Properties predicted by machine learning for real and hypothetical materials

TiIr/Cd2SeTe(001) Schottky junction by ML-r2SCAN with HSE06 band edges (remark: this method failed a lab check) => electron Schottky barrier 0.03 eV
BiIn7O12 in P3 by ML-r2SCAN (remark: without LO-TO splitting) => maximum zone-center phonon frequency (no LO-TO splitting) 617 1/cm
GaInSe2 in I4/mcm by ML-r2SCAN+rVV10, from the Fermi surface => directionally averaged Drude plasma energy 0.59 eV
orthorhombic InPO4(011) covered by fcc Rh(110) by ML-r2SCAN+rVV10 with HSE06 band edges (remark: this method failed a lab check) => electron Schottky barrier 1.64 eV
Re/InP(100) Schottky junction by ML-r2SCAN => interfacial energy γ 0.95 J/m2
La2Ir3AuGe4 in P-4m2 by ML-r2SCAN => intraband plasma frequency 3.97 eV
amorphous Ge14S86 by ML-r2SCAN+rVV10 (remark: a learned potential made the glass) => ρ 2.30 g/cc
(20-1) Ta4O3 surface in C2/m by ML-r2SCAN => work function 3.78 eV
Pt3ZnB in R-3m by ML-r2SCAN => elastic shear modulus 59 GPa
Tl2Na2P2S6 in C2/m by ML-r2SCAN+rVV10 => elastic shear modulus 9.4 GPa
Cs3NaAg2Sb2 in Pm by ML-r2SCAN+rVV10 => hole mass 2.23 m_e
Al2HgAg2 in I4/mmm by ML-r2SCAN => formation enthalpy 0.04 eV atom⁻¹
monolayer InSe on Rh(110) by ML-r2SCAN+rVV10 => unrelaxed separation energy per unit area 1.97 J/m2
KRbZnSn in Pnma, (110) surface by ML-r2SCAN => E_surf 0.28 J/m2
Pb(100)/monolayer ZrNCl contact by ML-r2SCAN+rVV10 with HSE06 band edges (remark: this method failed a lab check) => electron Schottky barrier 0.17 eV
In2VTe4 in P-3m1 by ML-r2SCAN => electronic contribution to the dielectric constant 8.8
LaInO3/Ba0.5Sr0.5HfO3 heterostructure on SrZr0.75Sn0.25O3(001) by an ML model of a dielectric-dependent hybrid with spin–orbit coupling (remark: this method failed a lab check) => CBO (Ba0.5Sr0.5HfO3 relative to LaInO3) 0.55 eV
(10-10) tin(II) iodide surface in P-3m1, from the bulk band edges by ML-r2SCAN+rVV10 => VBM depth below vacuum 5.67 eV
In2CrAl3 in R-3m, (11-23) surface by ML-r2SCAN => work function 4.13 eV
a-Ga10As36Te54 (at.%) by ML-r2SCAN+D3 (remark: a learned potential made the glass) => form. energy 0.02 eV atom⁻¹
HfZr5Co3Pb3 in Cmcm by ML-r2SCAN => formation enthalpy -0.29 eV atom⁻¹
ScPd5Al in P4/mmm, (100) surface by ML-RPBE => RPBE adsorption energy of H -0.40 eV
SrCaGaTaO6 in F-43m, (110) surface by ML-r2SCAN => E_surf 1.41 J/m2
TcNaCl4 in P-1 by ML-HSE06 => estimated energy band gap 2.38 eV